Machine-learning estimates, not calculations

{"formula": "hexagonal Nb₂AlC (0001)/bcc V (111) stack", "xc": "estimated r2SCAN+rVV10", "work of separation (WoS) [J m⁻²]": 4.49}
{"formula": "hexagonal AlN (10-10)/trigonal BaSb₂O₆ (10-11) stack", "xc": "estimated r2SCAN+rVV10", "work of separation (WoS) [J m⁻²]": 2.3}
{"formula": "tetragonal Ta₂Se (001)/C15 NdMg₂ (110) stack", "xc": "estimated r2SCAN+rVV10", "work of separation (WoS) [J m⁻²]": 1.11}
{"formula": "orthorhombic NiGe (101)/monoclinic LaTaO₄ (100) stack", "xc": "estimated r2SCAN+rVV10", "remark": "this method failed a lab check: work of separation", "work of separation (WoS) [J m⁻²]": 1.02}